Estimates for ideal, clean interfaces

Q: What does ML-r²SCAN+rVV10 give for tetragonal yttrium disilicide (101) deposited on rhombohedral Ba2NF(10-14) (remark: this method failed a lab check: work of separation)?
A: The work of separation (WoS) is 1.27 J/m2.

Task: estimate the ML-r²SCAN+rVV10 result for NaCl-type ThGe(100) deposited on zircon-type yttrium orthovanadate (110) (remark: this method failed a lab check: work of separation).
Answer: work of separation (WoS) 1.05 J/m2

Q: What does ML-r²SCAN+rVV10 give for orthorhombic Pd3B(001) deposited on columbite magnesium niobate (100) (remark: this method failed a lab check: work of separation)?
A: The work of separation (WoS) is 1.21 J/m2.

Task: estimate the ML-r²SCAN+rVV10 result for Pm-3m YZn(110) on Pm-3m TiRu(110).
Answer: work of separation (WoS) 3.4 J/m2

Task: estimate the ML-r²SCAN+rVV10 result for hexagonal chromium antimonide (10-10) deposited on rhombohedral KErS2(10-14) (remark: this method failed a lab check: work of separation).
Answer: work of separation (WoS) 0.51 J/m2

Q: What does ML-r²SCAN+rVV10 give for tetragonal copper aluminum diselenide (101) deposited on rhombohedral barium titanate (11-20)?
A: The work of separation (WoS) is 1.23 J/m2.

Q: What does ML-r²SCAN+rVV10 give for Fm-3m Co(110) on P6/mmm YSi2(11-20)?
A: The work of separation (WoS) is 3.46 J/m2.

Task: estimate the ML-r²SCAN+rVV10 result for wurtz-stannite AgCd2GaS4(100) deposited on orthorhombic Ag2BaSnS4(001).
Answer: work of separation (WoS) 0.76 J/m2

Q: What does ML-r²SCAN+rVV10 give for the gold(001)/lead tungstate (001) interface (remark: this method failed a lab check: a work of adhesion's change between two substrates)?
A: The interfacial cleavage energy is 0.59 J/m2.

Q: What does ML-r²SCAN+rVV10 give for cubic zirconium carbide (100) deposited on monoclinic Pd7Se2(10-1)?
A: The work of separation (WoS) is 2.66 J/m2.

Q: What does ML-r²SCAN+rVV10 give for δ-Ni2Si(101) deposited on orthorhombic Nb5B6(010)?
A: The work of separation (WoS) is 4.67 J/m2.

Task: estimate the ML-r²SCAN+rVV10 result for Fm-3m BaS(100) on Fm-3m CdF2(111).
Answer: work of separation (WoS) 0.69 J/m2

Task: estimate the ML-r²SCAN+rVV10 result for hexagonal AuSn(0001) deposited on tetragonal CoGa3(111).
Answer: work of separation (WoS) 2.29 J/m2

Q: What does ML-r²SCAN+rVV10 give for cubic AuZn(110) deposited on cubic carbon(110) (remark: this method failed a lab check: work of separation)?
A: The work of separation (WoS) is 2.09 J/m2.

Q: What does ML-r²SCAN+rVV10 give for cubic tetrairon nitride (111) deposited on orthorhombic barium iodide (001) (remark: this method failed a lab check: work of separation)?
A: The work of separation (WoS) is 0.82 J/m2.

Q: What does ML-r²SCAN+rVV10 give for L10 NbIr(100) deposited on cubic potassium chloride (100) (remark: this method failed a lab check: work of separation)?
A: The work of separation (WoS) is 0.62 J/m2.

Q: What does ML-r²SCAN+rVV10 give for bcc sodium(100) deposited on rock-salt lithium fluoride (100) (remark: this method failed a lab check: work of separation)?
A: The work of separation (WoS) is 0.24 J/m2.

Task: estimate the ML-r²SCAN+rVV10 result for Pnma Ni2Ge(001) on Pnma SrCO3(101) (remark: this method failed a lab check: work of separation).
Answer: work of separation (WoS) 0.91 J/m2

Task: estimate the ML-r²SCAN+rVV10 result for tetragonal Hf3Ge2(111) deposited on cubic cobalt aluminide (100).
Answer: work of separation (WoS) 5.07 J/m2

Task: estimate the ML-r²SCAN+rVV10 result for rhombohedral diyttrium carbide (0001) deposited on cubic LiZn(111).
Answer: work of separation (WoS) 1.32 J/m2

Q: What does ML-r²SCAN+rVV10 give for the thallium(0001)/V-terminated trivanadium silicide (001) interface (remark: this method has passed no lab check, and failed one on pairs that react)?
A: The interfacial cleavage energy is 1.84 J/m2.

Task: estimate the ML-r²SCAN+rVV10 result for the lanthanum(111)/diamond-structured carbon(110) interface (remark: this method failed its lab check).
Answer: interfacial cleavage energy 3.91 J/m2

Q: What does ML-r²SCAN+rVV10 give for pyrochlore lanthanum zirconate (110) deposited on trigonal Li2CeP2(10-11)?
A: The work of separation (WoS) is 0.79 J/m2.

Task: estimate the ML-r²SCAN+rVV10 result for fcc silver(111) deposited on cubic Nb3Pt(110).
Answer: work of separation (WoS) 2.89 J/m2

Q: What does ML-r²SCAN+rVV10 give for cubic YPt3(111) deposited on tetragonal tin(100)?
A: The work of separation (WoS) is 2.37 J/m2.

Q: What does ML-r²SCAN+rVV10 give for cubic yttrium antimonide (100) deposited on tetragonal barium hydride iodide (001) (remark: this method failed a lab check: work of separation)?
A: The work of separation (WoS) is 0.21 J/m2.

Q: What does ML-r²SCAN+rVV10 give for hexagonal titanium diboride (10-11) deposited on cubic barium sulfide (100) (remark: this method failed a lab check: work of separation)?
A: The work of separation (WoS) is 0.86 J/m2.

Q: What does ML-r²SCAN+rVV10 give for orthorhombic calcium sulfate (010) deposited on cubic boron arsenide (100)?
A: The work of separation (WoS) is 0.57 J/m2.

Q: What does ML-r²SCAN+rVV10 give for cubic SrTl(110) deposited on rhombohedral sodium lutetium sulfide (10-14) (remark: this method failed a lab check: work of separation)?
A: The work of separation (WoS) is 0.73 J/m2.

Task: estimate the ML-r²SCAN+rVV10 result for Im-3m W(110) on Cmcm Pd3S(110).
Answer: work of separation (WoS) 4.04 J/m2

Q: What does ML-r²SCAN+rVV10 give for antiperovskite K3OI(110) deposited on pyrochlore lanthanum zirconate (110)?
A: The work of separation (WoS) is 0.64 J/m2.

Q: What does ML-r²SCAN+rVV10 give for Pm-3m HoHg(111) on Fd-3m LaMg2(100)?
A: The work of separation (WoS) is 2.15 J/m2.